ML estimates (not first-principles results).

[ML-r²SCAN+rVV10] amorphous Al2O3-B2O3 (molar ratio 66:34) (remark: a learned potential made the glass): density = 2.8 g/cm³
[ML-r²SCAN+rVV10] K2AgNbS4 (space group #70), (010)-oriented surface, from the bulk band edges: ionization energy = 5.8 eV
[ML-r²SCAN+rVV10] Os (0001) deposited on β-NaFeO2-type MgSiN2 (100) (remark: this method failed a lab check): work of separation = 2.5 J/m²
[ML-r2SCAN] Mg in Pt at 400 K: free energy of segregation to grain boundaries = 0.0 eV
[ML-r²SCAN+rVV10] niobium diselenide (NbSe2) (space group #164), neutral selenium vacancy (V_Se), Se-rich: formation energy = 2.5 eV
[ML-r²SCAN with HSE06 band edges] Nb3Os on AlN(000-1) (remark: this method failed a lab check): electron barrier = 2.2 eV
[ML-r²SCAN+U] LaBi11Mo4Te4O42 (space group #1), neutral oxygen vacancy (V_O), O-rich: formation energy = 1.4 eV
[ML-r²SCAN+rVV10] amorphous Ga39Te31Se30 (remark: a learned potential made the glass): density = 5.1 g/cm³
[ML-r2SCAN] InP (110)–GdSi interface: interface energy = -0.5 J/m²
[ML-r2SCAN] ScPd3 on BAs(110): interface energy = 0.9 J/m²
[ML-r²SCAN+rVV10] P21/c Ba2TiO4(10-1) on R3c BiAlO3(11-20) (remark: this method failed a lab check): work of separation = 1.8 J/m²
[ML-r²SCAN+rVV10 with HSE06 band edges] C2/m BiSe2(100) on F-43m ZnSe(110): valence offset (film less substrate) = 0.3 eV
[ML-r2SCAN] AgRhTiS4 (space group #176): electron effective mass = 0.8 electron masses
[ML-r²SCAN+rVV10] Sc6Co2Al (space group #71), (110)-oriented surface: work function = 3.7 eV
[ML-r²SCAN+rVV10] amorphous Al2O3-Na2O-B2O3-SiO2 (molar ratio 47.7:21.1:14.7:16.5) (remark: a learned potential made the glass): density = 2.5 g/cm³
[ML-HSE06] Rb8ZnCd3Pb4O16 (space group #2): estimated band gap = 2.1 eV
[ML-r²SCAN and HSE06] CaGeRuO5 (space group #15): electronic permittivity = 5.2
[ML-r²SCAN+rVV10] KAs5 (space group #26): bulk modulus = 21 GPa
[ML-r2SCAN] amorphous Au77Al23 oxynitride with 10% N (remark: a learned potential made the glass): estimated gap with tail states = 2.0 eV
[ML-r²SCAN with HSE06 band edges] 6H-SiC (0001)–Ta5B6 interface (remark: this method failed a lab check): electron barrier = 0.8 eV
[ML-r²SCAN+rVV10 with HSE06 band edges] monolayer α-In2Se3 (octahedral In down) on Al(110) (remark: this method failed a lab check): electron barrier = -0.3 eV
[ML-r²SCAN with hybrid band edges] film of a-Ta0.7Hf0.3O2.35 on 4H-SiC (remark: a learned potential made the glass; this method failed a lab check): electron barrier = 0.4 eV
[ML-r²SCAN+rVV10] Pnnm InS(100) on P42/mnm GeO2(110), fit 3 (remark: this method failed a lab check): work of separation = 0.5 J/m²
[ML-r2SCAN] AlPa2TaN6 (space group #14), (111)-oriented surface: ionization energy = 5.2 eV